Machine-learning estimates, not calculations

Within ML-HSE06, a Zr–Cr defect pair (Zr$_\text{Zn}$–Cr$_\text{i}$) in wurtzite ZnO (P6$_{3}$mc) is found to have a binding energy E$_{b}$ for p-type limit, E$_{F}$ = E$_{v}$ (positive means attraction) of -2.23 eV.

An As–N defect pair (As$_\text{N}$–N$_\text{i}$) in 2H-AlN was studied in ML-estimated HSE06, where its binding energy E$_{b}$ for neutral pair from neutral constituents (positive means attraction) equals 0.61 eV.

A vacancy–Zr defect pair (V$_\text{O}$–Zr$_\text{i}$) in zircon (ZrSiO$_{4}$) was studied in ML-estimated HSE06, where its binding energy E$_{b}$ for p-type limit, E$_{F}$ = E$_{v}$ (positive means attraction) equals -4.89 eV.

Within surrogate HSE06, an As–Na defect pair (As$_\text{Si}$–Na$_\text{i}$) in diamond cubic Si is found to have a binding energy E$_{b}$ for As$_\text{Si}$[+1] + Na$_\text{i}$[+1] + 2 e⁻ ⇌ (As$_\text{Si}$-Na$_\text{i}$)[0] (positive means attraction) of 0.09 eV.

A Nb–Co defect pair (Nb$_\text{Hf}$–Co$_\text{i}$) in orthorhombic HfO$_{2}$ (Pca2$_{1}$) was studied in estimated HSE06, where its binding energy E$_{b}$ for n-type limit, E$_{F}$ = E$_{c}$ (positive means attraction) equals 0.23 eV.

Within ML-HSE06, a Sn–C defect pair (Sn$_\text{C}$–C$_\text{i}$) in 4H-SiC is found to have a binding energy E$_{b}$ for neutral pair from neutral constituents (positive means attraction) of 0.85 eV.

Within ML-HSE06, a P–Si defect pair (P$_\text{O}$–Si$_\text{Zr}$) in baddeleyite (ZrO$_{2}$) is found to have a binding energy E$_{b}$ for P$_\text{O}$[-1] + Si$_\text{Zr}$[0] ⇌ (P$_\text{O}$-Si$_\text{Zr}$)[-1] (positive means attraction) of 1.51 eV.

Within ML-HSE06, a Mo–Te defect pair (Mo$_\text{Ga}$–Te$_\text{O}$) in monoclinic Ga$_{2}$O$_{3}$ is found to have a binding energy E$_{b}$ for E$_{F}$ = E$_{v}$ + E$_{g}$/2 (positive means attraction) of 0.26 eV.

A Be–Sn defect pair (Be$_\text{B}$–Sn$_\text{B}$) in zincblende BAs was studied in estimated HSE06, where its binding energy E$_{b}$ for Be$_\text{B}$[-1] + Sn$_\text{B}$[+1] ⇌ (Be$_\text{B}$-Sn$_\text{B}$)[0] (positive means attraction) equals 0.45 eV.

A Si–W defect pair (Si$_\text{N}$–W$_\text{Ga}$) in hexagonal GaN was studied in surrogate HSE06, where its binding energy E$_{b}$ for Si$_\text{N}$[-1] + W$_\text{Ga}$[+1] ⇌ (Si$_\text{N}$-W$_\text{Ga}$)[0] (positive means attraction) equals 1.38 eV.

A Li–N defect pair (Li$_\text{Al}$–N$_\text{i}$) in sapphire (Al$_{2}$O$_{3}$) was studied in ML-estimated HSE06, where its binding energy E$_{b}$ for Li$_\text{Al}$[-2] + N$_\text{i}$[+1] ⇌ (Li$_\text{Al}$-N$_\text{i}$)[-1] (positive means attraction) equals 1.73 eV.

Within surrogate HSE06, interstitial C next to interstitial F in zinc-blende InP (F-43m) is found to have a binding energy E$_{b}$ for n-type limit, E$_{F}$ = E$_{c}$ (positive means attraction) of 0.61 eV.